Machine-learning estimates, not calculations

Compound; Functional; Remark; Result
tetragonal BaNb4O6(001) on top of rhombohedral Ti8C5(01-12); estimated r²SCAN+rVV10; -; separation work 3.5 J m⁻²
trigonal HfSe2(0001) on top of fergusonite GdNbO4(110); estimated r²SCAN+rVV10; -; separation work 0.4 J m⁻²
Ce(001) on top of Pb-terminated tetragonal perovskite-type PbTiO3(100); estimated r²SCAN+rVV10; this method failed a lab check: a work of adhesion's change between two substrates; ideal work of separation (W_sep) 1.5 J m⁻²
Pa-3 PdAs2(100) on Pm-3m BaZrO3(110); estimated r²SCAN+rVV10; this method failed a lab check: work of separation; separation work 0.9 J m⁻²
P4/mmm TiAl(101) on P63/mmc Nb2GaC(0001); estimated r²SCAN+rVV10; -; separation work 4.4 J m⁻²
hexagonal Mg(10-11) on top of ε-GaSe(0001); estimated r²SCAN+rVV10; this method failed a lab check: work of separation; separation work 0.3 J m⁻²
fcc Au(111) on top of CrB-type TaB(010); estimated r²SCAN+rVV10; -; separation work 3.8 J m⁻²
tetragonal MoSi2(101) on top of cubic CoAl(110); estimated r²SCAN+rVV10; -; separation work 3.7 J m⁻²
cubic Yb(110) on top of cubic ScPtSb(110); estimated r²SCAN+rVV10; this method failed a lab check: work of separation; separation work 2.1 J m⁻²
fcc Al(100) on top of hexagonal Ti2GaC(0001); estimated r²SCAN+rVV10; -; separation work 4 J m⁻²
orthorhombic PdSi(101) on top of tetragonal AgYTe2(101); estimated r²SCAN+rVV10; this method failed a lab check: work of separation; separation work 1.3 J m⁻²
monoclinic YTaO4(010) on top of cubic Li2S(111); estimated r²SCAN+rVV10; -; separation work 0.7 J m⁻²
cubic LuMg(111) on top of orthorhombic GeSe(100); estimated r²SCAN+rVV10; this method failed a lab check: work of separation; separation work 2.7 J m⁻²
trigonal Sc2C(10-10) on top of orthorhombic BaPdS2(010); estimated r²SCAN+rVV10; this method failed a lab check: work of separation; separation work 2 J m⁻²
tetragonal CaO2(001) on top of chalcopyrite CaGeN2(101); estimated r²SCAN+rVV10; -; separation work 1.3 J m⁻²